Approximate values from a learned model for materials that may not exist:

## orthorhombic Sc2(HPO3)3 [Pnma, #62]
ML-r2SCAN+U results
εs: 6.34

## Pd(111)/WSi2N4 monolayer junction
ML-r2SCAN+rVV10 with HSE06 band edges results
remark: this method failed a lab check
n-type SBH: 1.34 eV